ML estimates for known or invented materials.

- Hf2Ni5Cu2 (C2/m): ML-r2SCAN unscreened plasma frequency 3.27 eV
- La2NiPt3Zn4 (Cc): ML-r2SCAN unscreened plasma frequency 3.56 eV
- V2RhCu6 (Fmmm): ML-r2SCAN unscreened plasma frequency 3.12 eV
- Zn-Pd-Ru-Rh compound Zn3Pd2Ru6Rh (I-42m, tetragonal): ML-r2SCAN unscreened plasma frequency 3.85 eV